LaRuZn4 intermetallic (#51), (011) surface plane
functional: ML-PBEsol
E_surf: 1.20 J m⁻²